{"formula": "CuPtY2As2O2", "sg": "P-4m2, tetragonal", "xc": "ML-r²SCAN", "reflectance (dip in reflectance) [%]": 13.0}